Estimated by a model fitted to DFT

{"formula": "monoclinic HfO2", "sg": "P21/c", "case": "Mo on Hf's site next to a vacancy of O", "xc": "ML-estimated HSE", "remark": "shallow levels aren't counted", "transition level ε(2-/3-) measured from the VBM [eV]": 5.27}
{"formula": "zinc-blende InP", "sg": "F-43m", "case": "As on In's site next to C on P's site", "xc": "ML-HSE", "binding energy E_b for As_{In}⁰ + C_{P}¹⁻ → (As_{In}–C_{P})¹⁻ (positive if bound) [eV]": 0.28}
{"formula": "ordered Hf0.5Zr0.5O2", "sg": "Pc", "case": "defect pair of oxygen-site sulfur and a nitrogen interstitial (S_{O}–N_{i}), atomically ordered alloy", "xc": "estimated HSE", "remark": "shallow levels aren't counted", "transition level ε(5+/3+) measured from the VBM [eV]": 1.34}
{"formula": "monoclinic ZrO2", "sg": "P21/c", "case": "defect pair of zirconium-site molybdenum and a zirconium-site vacancy (Mo_{Zr}–V_{Zr})", "xc": "estimated HSE", "binding energy E_b for Mo_{Zr}¹⁺ + V_{Zr}⁴⁻ → (Mo_{Zr}–V_{Zr})³⁻ (positive if bound) [eV]": 1.22}